Properties predicted by machine learning for real and hypothetical materials:

When InSb3O6(PO4)2 (R-3m) is calculated with ML-DD-r²SCANH with spin-orbit coupling, the estimated electronic band gap is 5.86 eV.
We ran ML-r²SCAN on MgMnCu4Ga2 (P4/mmm, tetragonal) and found that its G is 42.7 GPa.
When the (110) surface of Rb2Pd3Se4 (Fddd) is calculated with ML-r²SCAN+rVV10, the E_vac − E_VBM is 4.25 eV.
When the (11-20) facet of Mg2TiNbCu2 (R3m, rhombohedral) is calculated with ML-r²SCAN, the electron work function is 4.10 eV.